Estimates from a network trained on simulations

Calculations on BaAg₂SiTe₃Se (space group P1, #1) with ML-r²SCAN+SOC yield a valence spin splitting of 12.31 meV.